# A fitted model's guesses for materials that may not exist (not first-principles results)

| Formula | Space group | Theory | ΔE_f [eV per atom] |
|---|---|---|---|
| Zr4V9Zn2IrRu2 | Fdd2 | ML-r2SCAN | -0.27 |